Task: estimate the ML-r2SCAN result for the (001) surface of KAlCr2O8 in C2/m (from the bulk band edges).
Answer: ionization potential (IP) 5.73 eV

Q: What does ML-HSE06 give for the (100) surface of BaGa2As2 in P21/c (from the bulk band edges)?
A: The ionization potential (IP) is 3.41 eV.

Q: What does ML-r2SCAN+rVV10 give for the (010) surface of TiO2 in P212121 (from the bulk band edges)?
A: The ionization potential (IP) is 8.07 eV.

Q: What does ML-r2SCAN+rVV10 give for the (100) face of Ba(OH)I in #62 (from the bulk band edges)?
A: The ionization potential (IP) is 6.02 eV.

Task: estimate the ML-r2SCAN+rVV10 result for the (010) face of CdSc₂Te₄ in #15 (from the bulk band edges).
Answer: ionization potential (IP) 5.23 eV

Q: What does ML-HSE06 give for the (001) face of CaZr(PO₄)₂ in #2 (from the bulk band edges)?
A: The ionization potential (IP) is 9.33 eV.

Q: What does ML-r2SCAN give for the (001) face of CaAgNbO₄ in #11 (from the bulk band edges)?
A: The ionization potential (IP) is 6.42 eV.

Task: estimate the ML-r2SCAN result for the (0001) face of Sr₃Al₂ZrO₈ in #164 (from the bulk band edges).
Answer: ionization potential (IP) 4.90 eV

Task: estimate the ML-r2SCAN+rVV10 result for the (011) face of AcLaBi₆Se₁₂ in #2 (from the bulk band edges).
Answer: ionization potential (IP) 5.58 eV

Task: estimate the ML-HSE06 result for the (170) surface of Ba2ZnAs2 in Ibam (from the bulk band edges).
Answer: ionization potential (IP) 2.91 eV

Q: What does ML-HSE06 give for the (10-1) face of SrBeGeO₄ in #11 (from the bulk band edges)?
A: The ionization potential (IP) is 7.18 eV.

Q: What does ML-r2SCAN give for the (101) face of MgTlAs in #129 (from the bulk band edges)?
A: The ionization potential (IP) is 3.78 eV.